ML-r2SCAN with HSE06 band edges gives a Cl-on-Tb antisite defect in orthorhombic Tb(SeO₃)Cl (#62) (in the growth that favours it most) (remark: further charges may be stable) a formation energy with the Fermi level at midgap of 2.15 eV.
ML-DFT-r2SCAN predicts that AsMn₂Se₄ (No. 12) has a shear elastic modulus of 19.8 GPa.
ML-DFT-r2SCAN gives SrLa2Sc2O7 (I4/mmm) an electron band mass of 0.93 m0.
ML-DFT-r2SCAN predicts that F₃In₂O₃ (No. 166) has an estimated band gap of 1.61 eV.
ML-r2SCAN+rVV10 gives Bi(0001)/N-terminated Ta₂N(1̄21̄1) (ε-Fe2N structure) (remark: this method failed a lab check) an interfacial work of separation of 1.25 J m⁻².
ML-DFT-r2SCAN gives Hf4MgSc4Zn3 (P2/c) a bulk modulus K of 82 GPa.
ML-HSE06 + spin-orbit coupling gives Ga₀.₇₅In₀.₂₅As/AlP, strained to AlAs₀.₄₃₇₅P₀.₅₆₂₅ (001) (remark: this method failed a lab check) a conduction-band edge of AlP above that of In₀.₂₅Ga₀.₇₅As of -0.18 eV.
ML-r2SCAN+rVV10 with HSE06 band edges gives cubic AgCl(110) on a trigonal MgI₂(0001) substrate a valence-band edge of AgCl above that of MgI₂ of 0.70 eV.
ML-r2SCAN+rVV10 gives a V_S (q = 0) center in MgS₄W₃ (No. 2) (sulfur chemical potential at its upper limit) a defect formation enthalpy ΔH_f of 3.57 eV.
ML-DFT-r2SCAN predicts that a dilute S solute in Ga (Fm-3m) has a heat of solution ΔH_sol from the pure element of 0.56 eV.
ML-HSE06 + spin-orbit coupling predicts that In₀.₇₅Al₀.₁₈₇₅Ga₀.₀₆₂₅As₀.₇₅Sb₀.₂₅/In₀.₃₇₅Al₀.₃₁₂₅Ga₀.₃₁₂₅P, strained to GaAs (110) (remark: this method failed a lab check) has a conduction-band edge of In₀.₃₇₅Al₀.₃₁₂₅Ga₀.₃₁₂₅P above that of In₀.₇₅Al₀.₁₈₇₅Ga₀.₀₆₂₅As₀.₇₅Sb₀.₂₅ of 0.63 eV.
an ML model of a learned potential gives non-crystalline Ge₁₄.₆Ti₁₁.₈La₈.₃O₆₅.₃ a mass density of 4.62 g/cm3.
ML-DFT-r2SCAN predicts that the (110) surface of C₃GaNSi₃ (No. 8) (from the bulk band edges) has an IP of 5.80 eV.
ML-HSE06 + spin-orbit coupling gives Si/Ga₀.₉₃₇₅Al₀.₀₆₂₅As, strained to Si₀.₅₉₃₇₅Ge₀.₄₀₆₂₅ (110) (remark: this method failed a lab check) a valence-band edge of Si above that of Al₀.₀₆₂₅Ga₀.₉₃₇₅As of -0.29 eV.
ML-DFT-r2SCAN gives ZrAlGe2AsPd12 (P63mc) an estimated band gap of 0.00 eV.
ML-DFT-r2SCAN predicts that amorphous SiO2/HfO2 with an oxide layer of 75% B and 25% V (remark: a learned potential made the glass; this method failed a lab check; the HfO2 is largely crystalline) has a Vth change of -0.163 V.
ML-DFT-r2SCAN predicts that the (001) surface of Ga2Ir2C3 (C2/m) has a vacuum work function of 4.56 eV.
ML-r2SCAN+rVV10 gives Fm-3m CaF2(111) on Fm-3m Cs2PbCl6(110) (remark: this method failed a lab check) an interfacial work of separation of 0.22 J m⁻².
ML-DFT-r2SCAN predicts that Ni₂Rb₃Se₄ (No. 115) has an estimated band gap of 0.16 eV.
ML-DFT-r2SCAN gives the (131) surface of B₃Fe₄La (No. 63) a vacuum work function of 3.40 eV.
ML-DFT-r2SCAN predicts that SrAlB3O7 (Cmme) has an estimated band gap of 6.22 eV.
ML-r2SCAN+rVV10 gives the (112̄0) surface of Ag₆AuBa₂Sn₄ (No. 147) a vacuum work function of 3.84 eV.
ML-DFT-HSE06 gives an Al_Ge center in F₆GeK₂ (No. 164) (remark: further charges may be stable) a (-/0) charge transition level above the VBM of 2.03 eV.
ML-DFT-r2SCAN gives Mg₂O₇P₂ (No. 14) (remark: without LO-TO splitting) an ω_max(Γ) of 1249 cm⁻¹.
ML-DFT-HSE06 gives Cs7Cd2BSb2Se10 (C2) an estimated band gap of 2.78 eV.
ML-r2SCAN with hybrid band edges gives amorphous Nd0.6Sc0.4O1.5 on GaN (remark: a learned potential made the glass; this method failed a lab check; 4f levels left out) a conduction-band edge of Nd₀.₆Sc₀.₄O₁.₅ above that of GaN of 1.55 eV.
ML-r2SCAN with hybrid band edges gives the Al₀.₇Sr₀.₃O₁.₈₄N₀.₂/4H-SiC interface (remark: a learned potential made the glass; this method failed a lab check) a conduction-band edge of Al₀.₇Sr₀.₃O₁.₈₄N₀.₂ above that of 4H-SiC of 0.94 eV.
ML-r2SCAN with HSE06's shift gives non-crystalline SnInTaTe (atomic ratio Sn:In:Ta:Te = 27:14:13:46) (remark: a learned potential made the glass; this method failed a lab check) an estimated optical band gap (Tauc) of 0.67 eV.
ML-DFT-HSE06 gives the (100) surface of LaO₃Rh (No. 62) (from the bulk band edges) an IP of 5.35 eV.
ML-DFT-r2SCAN gives an amorphous SiO₂–HfO₂ dielectric stack incorporating a layer of Be–La–O with cation fractions of 75% Be and 25% La (remark: a learned potential made the glass; this method failed a lab check; the HfO2 is largely crystalline) a Vth change of -0.168 V.
ML-DFT-r2SCAN gives the (331) surface of PRu₂ (No. 225) a vacuum work function of 4.72 eV.
ML-DFT-r2SCAN gives Sc2MgZn (P4/mmm) a formation energy of -0.21 eV per atom.